{"formula": "GaAs (gallium arsenide)", "sg": "No. 216", "case": "Si(Ga) center, Δμ at the growth limit of lowest defect ΔH_f", "xc": "ML-r²SCAN+rVV10 with HSE06 band edges", "remark": "further charges may be stable", "ΔH_f (E_F = E_VBM + E_g/2) [eV]": 0.36}
{"formula": "MgZnSe2", "sg": "P-4m2", "case": "Na on Mg's site", "xc": "an ML model of the study of a defect (r²SCAN+rVV10, against HSE06's band edges, with one trapped carrier's self-interaction removed)", "remark": "further charges may be stable", "mid-gap defect formation energy in the most favourable chemical-potential limit [eV]": 0.52}
{"formula": "F-43m ZnTe(110)/I-42d CuInSe2(101) heterojunction", "xc": "ML-r²SCAN+rVV10 with HSE06 band edges", "VBO (ZnTe − CuInSe2) [eV]": 0.05}
{"formula": "TlAcGeS4", "sg": "P21/m", "case": "neutral S vacancy, S-rich", "xc": "ML-r2SCAN meta-GGA", "formation energy [eV]": 1.69}
{"formula": "Sn(TeO3)2", "sg": "No. 205", "xc": "ML-r2SCAN meta-GGA", "static dielectric constant ε_0": 9.0}
{"formula": "CoMnWO6", "sg": "P-31c", "case": "at 300 K", "xc": "ML-r²SCAN+U", "isotopically pure lattice thermal conductivity [W/m·K]": 6.9}
{"formula": "Zr10Fe5Ge6B4", "sg": "No. 62", "xc": "ML-r2SCAN meta-GGA", "shear modulus μ [GPa]": 97}
{"formula": "Cs7Mo3O13 (cesium molybdenum oxide)", "sg": "No. 2", "xc": "ML-r²SCAN+U", "E_form [eV atom⁻¹]": -2.09}
{"formula": "NbOBr2Cl", "sg": "No. 113", "xc": "ML-HSE06 hybrid DFT", "high-frequency dielectric constant ε_∞": 3.98}
{"formula": "Pca21 HfO2(100)/I-42d CuGaSe2(101) heterojunction, lattice match 2", "xc": "ML-r²SCAN+rVV10 with HSE06 band edges", "VBO (HfO2 − CuGaSe2) [eV]": -3.46}
{"formula": "Fe4Sc3Cr2P3O16", "sg": "No. 186", "xc": "ML-r2SCAN meta-GGA", "incompressibility [GPa]": 148}
{"formula": "glassy Al-Si-B-O-N (cation ratio Al:Si:B = 56:27:17, N/(N+O) = 0.37)", "xc": "ML-r2SCAN meta-GGA", "remark": "a learned potential made the glass", "low-frequency dielectric constant": 7.7}
{"formula": "a-ZrO2/3C-SiC interface", "xc": "ML-r²SCAN with hybrid band edges", "remark": "a learned potential made the glass; this method failed a lab check", "electron tunneling barrier [eV]": 1.90}
{"formula": "ScSb on top of a-Al2O3", "xc": "ML-r2SCAN meta-GGA", "remark": "a learned potential made the glass", "work of separation with slabs frozen at the interface geometry [J m⁻²]": 1.52}
{"formula": "double perovskite La2MgZrO6", "xc": "ML-r2SCAN meta-GGA", "remark": "without LO-TO splitting", "ω_max(Γ) [cm^-1]": 675}
{"formula": "crystalline Re3Mg on top of a-ZrO2, interfacial oxygen 7 nm⁻²", "xc": "ML-r2SCAN meta-GGA", "remark": "a learned potential made the glass", "work of separation with slabs frozen at the interface geometry [J m⁻²]": 3.48}